Rough figures, taken from calculations and perturbed at random.

The approximate r²SCAN+rVV10 with HSE06 band edges result for the Ec(film) - Ec(substrate) of tetragonal BaSe3(100) on top of cubic Mg3NF3(100) is about -2.64 eV.
If approximate r²SCAN+rVV10 with HSE06 band edges is used for cubic GaP(110) on top of orthorhombic ThSe2(100), the resulting Ec(film) - Ec(substrate) is about 1.0 eV.
The approximate r²SCAN+rVV10 with HSE06 band edges number for the Ec(film) - Ec(substrate) of Pnma Sb2Se3(100) on Fm-3m Rb2PtCl6(110) is about 0.94 eV.
Applied to orthorhombic La4O4Se3(010) on top of tetragonal BaAl2Te4(100), approximate r²SCAN+rVV10 with HSE06 band edges gives the Ec(film) - Ec(substrate) as about 0.64 eV.
For the Ec(film) - Ec(substrate) for P41212 SiO2(001) on Fm-3m PbSe(100), the approximate r²SCAN+rVV10 with HSE06 band edges value is about 3.91 eV.
Here the Ec(film) - Ec(substrate) for P-4m2 AlInP2(100) [zincblende (110)] on R-3m Sb2Te2Se(0001) is given by approximate r²SCAN+rVV10 with HSE06 band edges as about 2.36 eV.
Based on approximate r²SCAN+rVV10 with HSE06 band edges, the Ec(film) - Ec(substrate) for P212121 As2O5(101) on I-42d AgAlS2(110) is estimated at -2.19 eV.
